Estimates, from a fitted model

For each compound: ML-estimated C_12 [GPa]; ML-estimated Debye temperature Θ_D [K]; ML-estimated total thermal conductivity [W/(m K)]; ML-estimated melting point [K]
La0.7Ce0.3 = 17 134 8.0 1025
Mn0.98Mg0.01Pb0.002Ca0.008CO3 = 100 524 3.83 1311
tetragonal NbNi2Cu2C [I4/mmm] = 150 363 18.2 1471
cubic RuC (ruthenium carbide) [Fm-3m] = 210 604 70 2143
Nb0.4Mo0.6 = 150 389 125 2518
Ta0.27Mn2.73 [P63/mmc] = 56 421 6.5 1660
Sc4CuSe6O19 = 19 318 2.42 1128
KNaSeO4 = 22 321 1.58 933
PdSrO2 = 74 376 4.96 1739
Ti3SnO8 = 170 692 7.2 1871
Ti0.82Te0.1Al1.02In0.06 = 66 478 12.9 1736
Cu0.97Ni0.03 = 120 349 285 1292
trigonal K2SnF6 (potassium hexafluorostannate) [P-3m1] = 20 255 2.69 982
W0.9Ti0.1 = 190 364 94 3114
Co7CrGe6SiTb3 = 78 388 10.0 1556
AgTi0.8Rh0.2O2 = 110 358 1.62 1482
Zr2.1Cr0.9 = 73 248 5.2 1456
CsSn2IBr4 = 9 118 0.351 628
LiCaF3 = 40 548 3.76 1180
ScPSe4 = 16 201 2.56 1073
CaBr2O6 = 19 280 1.96 726
Cs6Tb3Ag3WCl24 = 14 153 0.406 819
Mo3Sb6.4Te0.6 = 74 284 3.78 1479
LiYb2GaP2O10 = 54 472 2.95 1697
Ag8Se5S11 = 31 179 0.56 714
Mn2Ge7Sb6Te15S4 = 21 192 0.52 827
Fe0.53Ni0.47 = 120 420 135 1649
Sr3Ga3N5 = 71 396 3.97 1722
Ga2Hf2O7 = 130 517 3.30 2072
KEuSiMo2S10 = 19 213 1.51 1109
BaAlHF4 = 33 359 2.14 960
Hf0.2Y0.8O1.909 = 100 507 2.25 2559